Wherever a method is named below, the value is a machine-learned estimate of what it would give, not a calculation or measurement. Some random noise has been added.

[estimated r2SCAN+rVV10] The relaxed separation work (lower of the values for leaving the impurity on the film or on the substrate) for In(101) on rock salt-type ZrC(001) with a sheet density of 7.2e14 S atoms per cm² between them (remark: this method has passed no lab check, and failed one on pairs that react) is 0.5 J/m².
For the N_i defect with Cu on a host lattice site as its nearest neighbour in Si (Fd-3m) (remark: all defects neutral), estimated HSE06 gives the pairwise binding energy as about 1.9 eV.
The value we adopt for the estimated r2SCAN work of separation after relaxation of Nb(110) bonded to GaN(10-10) (wurtzite structure) with an amount of C equivalent to 1/2 ML in between (remark: not checked against measurements) is 1.8 J/m².
The short answer is that the estimated HSE06 incremental interstitial binding energy for the defect in Ge (Fd-3m) made by adding an extra B atom between lattice sites to a vacancy whose nearest neighbours include two Zn (remark: all defects neutral) is about 4.5 eV.
The value we adopt for the estimated HSE06 complex binding energy (sum of the two neutral formation energies minus that of the neutral pair) of Sb at a site normally held by Si and a single Mn atom replacing Si side by side in SiGe, ordered as zinc blende (the real alloy is random) is 1.5 eV.
Modelling a defect pair in 3C-SiC with substitutional Ag on the Si site next to one S atom in place of a host C atom (remark: all defects neutral) with estimated HSE06, one finds that the pairwise binding energy is 3.1 eV.
As for the complex formed when interstitial Ni joins a vacancy whose nearest neighbours include four Al in Ge (Fd-3m), the trapping energy (energy released when the neutral cluster binds one more neutral interstitial) with estimated HSE06 comes out at 2.1 eV.
With exchange and correlation described by estimated HSE06, the stepwise interstitial binding energy for one Pt atom in an interstitial position bound to a vacancy decorated with two N on adjacent substitutional sites in Ge (remark: all defects neutral) is 2.72 eV.
Note that the estimated r2SCAN bulk-to-interface transfer energy (dopant energy at the best interface site minus that in the semiconductor) for the Au interstitial at the interface that Si(110) forms with VSi2 (remark: an idealized interface) is -2.5 eV.
Density functional theory with estimated r2SCAN puts the solute segregation energy (energy with the dopant at its preferred interface site less that with it in the semiconductor) for an interface between Ni2Ge (Co2Si type) and Ge(110) containing Sb occupying one Ge site (remark: an idealized interface) at -1.2 eV.
We report the estimated r2SCAN+rVV10 interfacial work of separation (both surfaces relaxed, impurity retained by the one that binds it more strongly) for a layer of Ni(001) on a substrate of TiO2-ended cubic perovskite-type BaTiO3(001) with 8.8 Si atoms per square nanometre sandwiched between them (remark: this method failed a lab check: a work of adhesion's change between two substrates) as 2.10 J/m².
The defect binding energy (pair and separate parts all uncharged, positive means bound) obtained with estimated HSE06 for one Zr atom in place of a host Al atom and interstitial Hf on neighbouring sites in α-Al2O3 is -0.32 eV.
Evaluating the pair binding strength (energy by which the neutral pair lies below its separate neutral constituents) for the nearest-neighbour pair of an interstitial H atom and the Mn interstitial in bulk hexagonal BN with estimated HSE06 gives 2.2 eV.
